Output of a DFT surrogate for known or invented materials (not simulated directly).

Compound; Symmetry; Theory; Atomization energy per atom with SOC [eV per atom]
Sr2IrSn3; Cm; ML-DFT (r2SCAN); 3.74